Machine-learning estimates, not calculations

formula; case; theory; binding energy for all-neutral constituents [eV]
beta-Si3N4; Nb replacing a Si atom next to an O interstitial; estimated HSE06; 2.25